Machine-learned estimates follow: all values approximate what the named method would give, and none is a calculation or measurement. Some random noise has been added.

Using ML-r2SCAN, we find that the relaxed work of separation (impurity left on the energetically preferred surface) for calcium(001) in contact with WC-terminated ditungsten carbide (110) across an interface containing P at an areal density of 12.5 nm^-2 (remark: not checked against measurements) is 1.72 J m-2.
The value we adopt for the ML-r2SCAN work of separation after relaxation of a layer of bismuth(0001) on a substrate of cobalt disilicide (111) with an amount of Zr equivalent to 1.29 ML sandwiched between them (remark: not checked against measurements) is 2.1 J m-2.
With the ML-r2SCAN functional, the relaxed separation work for Ru-terminated ruthenium monosilicide (111) coated with titanium nitride (001), with a sheet density of 1.3e15 H atoms per cm² at the boundary (remark: not checked against measurements) works out to 0.86 J m-2.
Density functional theory with ML-r2SCAN+rVV10 puts the relaxed separation work for molybdenum(110)/Mo-terminated strontium molybdate(IV) (001) with 11.2 atoms/nm² of Zr between film and substrate (remark: this method has passed no lab check, and failed one on pairs that react) at 3.57 J m-2.
The ML-r2SCAN+rVV10 value of the relaxed film-substrate work of separation for titanium aluminide (101) on beryllium aluminate (101) with an amount of Cr equivalent to 1/2 ML between them (remark: this method failed a lab check: a work of adhesion's change between two substrates) is 1.6 J m-2.
